Within ML-r2SCAN+rVV10 with HSE06 band edges, ML GaTe in contact with NbS₂ (remark: this method failed a lab check) is found to have an electron Schottky barrier of 1.80 eV.